{"compound": "Ta₄Si", "space_group": "Ccce", "system": "Si/Ta site exchange, charge: 0", "method": "ML-r²SCAN", "formation energy of a close antisite pair [eV]": 2.0}
{"compound": "Hf2As", "space_group": "Pnma", "system": "As and Hf on each other's sites, charge: 0", "method": "ML-r²SCAN", "formation energy of a close antisite pair [eV]": 3.7}
{"compound": "SiIr₂", "space_group": "Fm3̄m", "system": "Si/Ir site exchange, charge: 0", "method": "ML-r²SCAN", "formation energy of a close antisite pair [eV]": 2.5}
{"compound": "CrAlSn", "space_group": "P4/nmm", "system": "Cr/Al site exchange, charge: 0", "method": "ML-r²SCAN", "formation energy of a close antisite pair [eV]": 1.0}